At the ML-DFT-r2SCAN level, a Hg₆Pd₂Au(101) slab (I-42m) shows an adsorption energy of OOH by r2SCAN of 4.01 eV.